Estimates from a network trained on simulations for known or invented materials (not simulated directly):

Calculations on orthorhombic As3CoCu2Ge in Imm2 with ML-r2SCAN+rVV10 yield a root-mean-square Fermi velocity of 5.02 ×10⁵ m/s.
With ML-r²SCAN, we obtain for Ti5Se3 in P63/mcm a root-mean-square Fermi velocity of 2.05 ×10⁵ m/s.
Calculations on tetragonal intermetallic Mg12Sc8Zn15Au5 in P4/nmm with ML-r²SCAN yield a root-mean-square Fermi velocity of 4.66 ×10⁵ m/s.
With ML-r²SCAN, we obtain for monoclinic intermetallic La3Al2In4 in Pm a root-mean-square Fermi velocity of 3.60 ×10⁵ m/s.
With ML-r²SCAN, we obtain for orthorhombic intermetallic Sc4Ga4Co9Au in Fmm2 a root-mean-square Fermi velocity of 2.19 ×10⁵ m/s.
With ML-r²SCAN, we obtain for hexagonal intermetallic SrRh5 in P6/mmm a root-mean-square Fermi velocity of 3.77 ×10⁵ m/s.
Calculations on Ni3Cu in R-3m with ML-r²SCAN yield a root-mean-square Fermi velocity of 4.21 ×10⁵ m/s.
With ML-r²SCAN, we obtain for La4Rh5In in P4/mmm a root-mean-square Fermi velocity of 4.43 ×10⁵ m/s.
With ML-r²SCAN, we obtain for rhombohedral intermetallic Ta3Nb4Pt6 in R-3m a root-mean-square Fermi velocity of 2.58 ×10⁵ m/s.
Calculations on tetragonal calcium rhodium gold telluride (Ca2Rh4AuTe3) in P-4m2 with ML-r²SCAN yield a root-mean-square Fermi velocity of 3.97 ×10⁵ m/s.
With ML-r²SCAN, we obtain for orthorhombic intermetallic Ir2Cu3Ga8 in Cmmm a root-mean-square Fermi velocity of 7.63 ×10⁵ m/s.
Calculations on hexagonal intermetallic Fe6PdBi2 in P-62m with ML-r2SCAN+rVV10 yield a root-mean-square Fermi velocity of 3.68 ×10⁵ m/s.
With ML-r²SCAN, we obtain for tetragonal intermetallic Mg2TaIn in P4/mmm a root-mean-square Fermi velocity of 5.96 ×10⁵ m/s.
With ML-r2SCAN+rVV10, we obtain for rhombohedral vanadium niobium sulfide (V2Nb3S6) in R32 a root-mean-square Fermi velocity of 1.89 ×10⁵ m/s.
Calculations on Mn6In2CN in P4/mmm with ML-r²SCAN yield a root-mean-square Fermi velocity of 3.62 ×10⁵ m/s.
With ML-r²SCAN, we obtain for As6P4Ru5O30 in Cmmm a root-mean-square Fermi velocity of 1.27 ×10⁵ m/s.
With ML-r²SCAN, we obtain for monoclinic intermetallic Mg4Ag2Zn5 in P2/m a root-mean-square Fermi velocity of 10.2 ×10⁵ m/s.
Calculations on SrYZn2In in Imm2 with ML-r²SCAN yield a root-mean-square Fermi velocity of 4.93 ×10⁵ m/s.
With ML-r²SCAN, we obtain for tetragonal intermetallic FeCoPdIn in I-4m2 a root-mean-square Fermi velocity of 7.61 ×10⁵ m/s.
With ML-r²SCAN, we obtain for orthorhombic intermetallic Sc2Cu5Al5 in Pmmm a root-mean-square Fermi velocity of 6.23 ×10⁵ m/s.
Calculations on Nb2CoPt4Ga3 in P-4m2 with ML-r²SCAN yield a root-mean-square Fermi velocity of 3.20 ×10⁵ m/s.
Calculations on cubic InPdScSi in F-43m with ML-r²SCAN yield a root-mean-square Fermi velocity of 6.34 ×10⁵ m/s.
With ML-r²SCAN, we obtain for tetragonal intermetallic LaMg2Ga in P4/nmm a root-mean-square Fermi velocity of 4.86 ×10⁵ m/s.
Calculations on orthorhombic strontium aluminum silicide (Sr4AlSi3) in Pmm2 with ML-r²SCAN yield a root-mean-square Fermi velocity of 4.21 ×10⁵ m/s.
With ML-r²SCAN, we obtain for orthorhombic intermetallic Pd5Pt4Cu in Pmmm a root-mean-square Fermi velocity of 3.33 ×10⁵ m/s.
With ML-r²SCAN, we obtain for tetragonal intermetallic Zr2TiIn in P4/mmm a root-mean-square Fermi velocity of 2.62 ×10⁵ m/s.
With ML-r²SCAN, we obtain for cubic intermetallic Ta16Pt3Rh in P-43m a root-mean-square Fermi velocity of 2.42 ×10⁵ m/s.
Calculations on tetragonal intermetallic Pd5Au4Zn in P4/mmm with ML-r²SCAN yield a root-mean-square Fermi velocity of 8.0 ×10⁵ m/s.
With ML-r²SCAN, we obtain for TiAl2Si8Tc2Ru3 in P63/mmc a root-mean-square Fermi velocity of 3.83 ×10⁵ m/s.
Calculations on Ac3Si5 in P-62m with ML-r²SCAN yield a root-mean-square Fermi velocity of 3.79 ×10⁵ m/s.
Calculations on orthorhombic intermetallic WNi2Rh in Pnma with ML-r²SCAN yield a root-mean-square Fermi velocity of 2.77 ×10⁵ m/s.
With ML-r²SCAN, we obtain for Y7Mn6Ge8 in P-43m a root-mean-square Fermi velocity of 1.77 ×10⁵ m/s.